Formula, Space group, Functional, Remark, Result
tetragonal NbPd3(001) deposited on cubic LaS(100), -, ML-r2SCAN+rVV10, -, work function of the film minus that of the substrate 2.73 eV
triclinic C17H8Cl2F4O2, P-1, ML-r2SCAN + spin-orbit coupling, -, conduction-electron spin splitting 0.0 meV
orthorhombic Ga3Ir, Cmmm, ML-r²SCAN, -, ratio of bulk to shear moduli (K/G) 2.51
ScGaPr, Pnma, ML-r²SCAN, -, plasma frequency along the direction where it is lowest 1.53 eV
orthorhombic P3Zn5, Cmcm, ML-r²SCAN, -, mean atomic volume 17.7 Å^3/atom
4H SiC(0001)A deposited on tetragonal Sr4As2O(001), -, ML-r2SCAN+rVV10, -, potential step due to the interface dipole 1.55 eV
Pt(001)/anti-CdI2-structured Ta2C(01−12) interface, -, ML-r2SCAN+rVV10, this method failed a lab check, wetting angle 7 deg
Mn5Cd3Co2B4As2O21, Cm, ML-r2SCAN+U, -, density of states effective mass of holes 5.5 m_e
monoclinic Li2Ni2O12Se3, C2/c, ML-r2SCAN+U, -, max. atomic moment 1.72 μ_B
orthorhombic AuS2Y, Pnma, ML-r2SCAN shifted to the HSE06 gap, -, "ideal solar cell efficiency η (thickness L = 0.5 μm, direct absorption) 3.0 %"
amorphous Zr50Ba33La10Si7 oxide, -, ML-r2SCAN+rVV10, a learned potential made the glass, mean bond distance 2.384 Å
triclinic InLaNiO6Ru, P-1, ML-r2SCAN+U, -, F_vib(298 K) 31 meV atom⁻¹